Rough figures, taken from calculations and perturbed at random

At the approximate HSE level, the Ti_Hf–Al_Hf center in monoclinic hafnium(IV) oxide shows a (0/-) defect level above the top of the valence band of 0.54 eV.